Estimated by a model fitted to DFT

{"compound": "zinc-blende GaAs", "space_group": "F-43m", "system": "Mg on Ga's site next to Ti on Ga's site", "method": "ML-estimated hybrid DFT (HSE06)", "remark": "shallow levels aren't counted", "transition level above valence band (0/-1) [eV]": 0.98}
{"compound": "beta-Si3N4", "system": "C-Zr pair (CSi–ZrSi)", "method": "surrogate hybrid DFT (HSE06)", "remark": "shallow levels aren't counted", "transition level above valence band (+1/0) [eV]": 0.74}
{"compound": "m-HfO2", "system": "Cd-Si pair (CdHf–SiHf)", "method": "estimated hybrid DFT (HSE06)", "remark": "shallow levels aren't counted", "transition level above valence band (-3/-4) [eV]": 5.47}
{"compound": "2H-WS2", "system": "Ga-Co pair (Ga_S–Co_i)", "method": "ML-predicted hybrid DFT (HSE06)", "remark": "shallow levels aren't counted", "transition level above valence band (0/-1) [eV]": 0.89}
{"compound": "HfZrO4", "space_group": "Pc", "system": "Ge on Zr's site next to Y on Zr's site, an ordered alloy", "method": "ML-estimated hybrid DFT (HSE06)", "remark": "shallow levels aren't counted", "transition level above valence band (0/-1) [eV]": 0.88}
{"compound": "4H-SiC", "space_group": "No. 186", "system": "Cl-F pair (ClC–FC)", "method": "ML-predicted hybrid DFT (HSE06)", "remark": "shallow levels aren't counted", "transition level above valence band (+4/+3) [eV]": 1.18}
{"compound": "α-Al2O3", "system": "Zr-Na pair (Zr_Al–Na_i)", "method": "ML-estimated hybrid DFT (HSE06)", "remark": "shallow levels aren't counted", "transition level above valence band (-1/-2) [eV]": 7.73}
{"compound": "bixbyite In2O3", "space_group": "Ia-3", "system": "Hf on In's site next to W on In's site", "method": "ML-estimated hybrid DFT (HSE06)", "remark": "shallow levels aren't counted", "transition level above valence band (+4/+3) [eV]": 2.22}
{"compound": "zinc-blende InP", "space_group": "F-43m", "system": "S on P's site next to Ta on In's site", "method": "surrogate hybrid DFT (HSE06)", "remark": "shallow levels aren't counted", "transition level above valence band (+2/+1) [eV]": 0.55}
{"compound": "fluorite CaF2", "system": "Sc-Sr pair (ScCa–SrCa)", "method": "surrogate hybrid DFT (HSE06)", "remark": "shallow levels aren't counted", "transition level above valence band (+2/+1) [eV]": 0.41}
{"compound": "β-Ga2O3", "space_group": "C2/m", "system": "C on Ga's site next to Fe on Ga's site", "method": "ML-hybrid DFT (HSE06)", "remark": "shallow levels aren't counted", "transition level above valence band (+1/0) [eV]": 3.18}
{"compound": "monoclinic ZrO2", "space_group": "No. 14", "system": "In-Y pair (InZr–YZr)", "method": "ML-estimated hybrid DFT (HSE06)", "remark": "shallow levels aren't counted", "transition level above valence band (0/-2) [eV]": 1.17}
{"compound": "zinc-blende Si0.5Ge0.5", "system": "H-P pair (HGe–PSi), ordered alloy phase", "method": "ML-estimated hybrid DFT (HSE06)", "remark": "shallow levels aren't counted", "transition level above valence band (0/-1) [eV]": 0.89}
{"compound": "cubic diamond (C)", "system": "As-K pair (As_C–K_i)", "method": "ML-estimated hybrid DFT (HSE06)", "remark": "shallow levels aren't counted", "transition level above valence band (0/-1) [eV]": 5.08}
{"compound": "hexagonal GeO2", "system": "N-P pair (NO–PO)", "method": "ML-hybrid DFT (HSE06)", "remark": "shallow levels aren't counted", "transition level above valence band (+2/+1) [eV]": 2.12}
{"compound": "rutile (TiO2)", "system": "Al-P pair (AlTi–PTi)", "method": "estimated hybrid DFT (HSE06)", "remark": "shallow levels aren't counted", "transition level above valence band (0/-2) [eV]": 3.08}
{"compound": "α-quartz SiO2", "space_group": "No. 154", "system": "vacancy-N pair (v_O–N_i)", "method": "ML-hybrid DFT (HSE06)", "remark": "shallow levels aren't counted", "transition level above valence band (+2/+1) [eV]": 0.45}
{"compound": "InGaZnO4", "space_group": "P2/m", "system": "B on Zn's site next to Fe on In's site, an ordered alloy", "method": "ML-hybrid DFT (HSE06)", "remark": "shallow levels aren't counted", "transition level above valence band (+2/+1) [eV]": 0.15}
{"compound": "wurtzite GaN", "system": "Ge-Ta pair (GeGa–TaGa)", "method": "estimated hybrid DFT (HSE06)", "remark": "shallow levels aren't counted", "transition level above valence band (+2/+1) [eV]": 2.51}
{"compound": "wurtzite AlN", "space_group": "P63mc", "system": "Be on Al's site next to K on Al's site", "method": "ML-hybrid DFT (HSE06)", "remark": "shallow levels aren't counted", "transition level above valence band (-2/-3) [eV]": 2.94}
{"compound": "zinc-blende GaSb", "system": "Ba-Be pair (BaGa–BeGa)", "method": "ML-estimated hybrid DFT (HSE06)", "remark": "shallow levels aren't counted", "transition level above valence band (-1/-2) [eV]": 0.18}
{"compound": "diamond cubic Si", "system": "C-Si pair (C_i–Si_i)", "method": "ML-estimated hybrid DFT (HSE06)", "remark": "shallow levels aren't counted", "transition level above valence band (+1/0) [eV]": 0.57}
{"compound": "sinoite (Si2N2O)", "system": "B-Sb pair (BSi–SbSi)", "method": "surrogate hybrid DFT (HSE06)", "remark": "shallow levels aren't counted", "transition level above valence band (0/-2) [eV]": 4.57}
{"compound": "wurtzite BeO", "space_group": "No. 186", "system": "Li-Na pair (LiBe–NaBe)", "method": "ML-predicted hybrid DFT (HSE06)", "remark": "shallow levels aren't counted", "transition level above valence band (+1/0) [eV]": 0.46}